* Ca7NiGe4O16 (Pbca): ML-hybrid DFT (HSE06) ε_∞ 3.15
* Sr7LiH12Cl3 (Pmm2): ML-DFT (r2SCAN) ε_∞ 3.46
* BaPbP2O7 (P-1): ML-DFT (r2SCAN) r2SCAN electronic dielectric constant 3.13
* NaPbAlF6 (Fmmm): ML-DFT (r2SCAN) ε_∞ 2.40
* Ba4US6 (R-3c): ML-DFT (r2SCAN) r2SCAN electronic dielectric constant 5.15
* K2Ga2Sb2O7 (P-3m1): ML-DFT (r2SCAN) r2SCAN electronic dielectric constant 3.11
* Cd17In7Ag7TeSe16S14 (Cm): ML-DFT (r2SCAN) r2SCAN electronic dielectric constant 6.80
* Mg23Zn8SnS32 (P-42m): ML-DFT (r2SCAN) r2SCAN electronic dielectric constant 4.32